Task: estimate the ML-r2SCAN meta-GGA result for amorphous SiO2/HfO2 with a mixed-oxide dipole layer (75% Sn, 25% P) (remark: a learned potential made the glass; this method failed a lab check; the HfO2 is largely crystalline).
Answer: V_t shift -0.16 V

Q: What does ML-r2SCAN meta-GGA give for amorphous SiO2/HfO2 with an oxide layer of 75% Tb and 25% Ta (remark: a learned potential made the glass; this method failed a lab check; the HfO2 is largely crystalline)?
A: The V_t shift is -0.29 V.

Task: estimate the ML-r2SCAN meta-GGA result for amorphous SiO2/HfO2 with a mixed-oxide dipole layer (50% Mg, 50% Ti) (remark: a learned potential made the glass; this method failed a lab check; the HfO2 is largely crystalline).
Answer: V_t shift -0.18 V

Q: What does ML-r2SCAN meta-GGA give for a-SiO2/(W,V)O_x/a-HfO2 (interlayer with W:V = 50:50 and 10.9×10¹⁴ cations cm⁻²) (remark: a learned potential made the glass; this method failed a lab check; the HfO2 is largely crystalline)?
A: The V_t shift is -0.22 V.

Task: estimate the ML-r2SCAN meta-GGA result for amorphous SiO2/HfO2 with a mixed-oxide dipole layer (75% Sc, 25% La) (remark: a learned potential made the glass; this method failed a lab check; the HfO2 is largely crystalline).
Answer: V_t shift -0.28 V

Q: What does ML-r2SCAN meta-GGA give for amorphous SiO2/HfO2 with an oxide layer of 75% Be and 25% Ta (remark: a learned potential made the glass; this method failed a lab check; the HfO2 is largely crystalline)?
A: The V_t shift is 0.10 V.

Task: estimate the ML-r2SCAN meta-GGA result for amorphous SiO2/HfO2 with a mixed-oxide dipole layer (50% Ag, 50% Zr) (remark: a learned potential made the glass; this method failed a lab check; the HfO2 is largely crystalline).
Answer: V_t shift -0.68 V

Task: estimate the ML-r2SCAN meta-GGA result for amorphous SiO2/HfO2 with a mixed-oxide dipole layer (75% Zr, 25% Ga) (remark: a learned potential made the glass; this method failed a lab check; the HfO2 is largely crystalline).
Answer: V_t shift -0.05 V

Q: What does ML-r2SCAN meta-GGA give for a-SiO2/(La,Lu)O_x/a-HfO2 (interlayer with La:Lu = 50:50 and 10.9×10¹⁴ cations cm⁻²) (remark: a learned potential made the glass; this method failed a lab check; the HfO2 is largely crystalline)?
A: The V_t shift is -0.45 V.

Q: What does ML-r2SCAN meta-GGA give for amorphous SiO2/HfO2 with an oxide layer of Sr, at 3.6×10¹⁴ cations/cm² (remark: a learned potential made the glass; this method failed a lab check; the HfO2 is largely crystalline)?
A: The V_t shift is -1.15 V.

Q: What does ML-r2SCAN meta-GGA give for amorphous SiO2/HfO2 with a dipole layer of Tm oxide (10.9×10¹⁴ cations/cm²) (remark: a learned potential made the glass; this method failed a lab check; the HfO2 is largely crystalline)?
A: The V_t shift is -0.24 V.

Q: What does ML-r2SCAN meta-GGA give for amorphous SiO2/HfO2 with a mixed-oxide dipole layer (75% U, 25% Ce) (remark: a learned potential made the glass; this method failed a lab check; the HfO2 is largely crystalline)?
A: The V_t shift is -0.34 V.

Task: estimate the ML-r2SCAN meta-GGA result for amorphous SiO2/HfO2 with an oxide layer of 50% Gd and 50% W, at 10.9×10¹⁴ cations/cm² (remark: a learned potential made the glass; this method failed a lab check; the HfO2 is largely crystalline).
Answer: V_t shift -0.25 V

Q: What does ML-r2SCAN meta-GGA give for amorphous SiO2/HfO2 with a mixed-oxide dipole layer (75% La, 25% Al) (remark: a learned potential made the glass; this method failed a lab check; the HfO2 is largely crystalline)?
A: The V_t shift is -0.51 V.

Task: estimate the ML-r2SCAN meta-GGA result for amorphous SiO2/HfO2 with a dipole layer of B oxide (remark: a learned potential made the glass; this method failed a lab check; the HfO2 is largely crystalline).
Answer: V_t shift -0.14 V

Task: estimate the ML-r2SCAN meta-GGA result for amorphous SiO2/HfO2 with a mixed-oxide dipole layer (75% U, 25% Sc) (remark: a learned potential made the glass; this method failed a lab check; the HfO2 is largely crystalline).
Answer: V_t shift -0.18 V